Values estimated by a neural network for materials that may not exist.

Formula	Symmetry	System	Functional	Remark	Result
P-62m TaN(10-10) on F-43m AlSb(100), fit 2	-	-	ML-r²SCAN+rVV10 with HSE06 band edges	this method failed a lab check	φ$_{Bn}$ 1.1 eV
LuPt2	Cmcm	(011) surface	ML-r²SCAN	-	electron work function 4.2 eV
amorphous SiLaBaON (25.9 at.% Si, 8.3 at.% La, 7.5 at.% Ba, 31.5 at.% O and 26.8 at.% N)	-	-	ML-r²SCAN+rVV10	a learned potential made the glass	formation energy per atom -2.3 eV/atom
(100)-oriented Bi1 Lu2 Si2 surface	P4/mbm	-	ML-r²SCAN	-	E$_{surf}$ 0.7 J m-2